Estimated by a model fitted to DFT

ZrPtGe(100) [Pnma]/Co$_{2}$FeAl(100) [Fm-3m] / surrogate r²SCAN+rVV10 / work of separation 4.3 J/m²
Ta$_{2}$Si(101) [I4/mcm]/NiSb$_{2}$(110) [Pnnm] / surrogate r²SCAN+rVV10 / work of separation 3.1 J/m²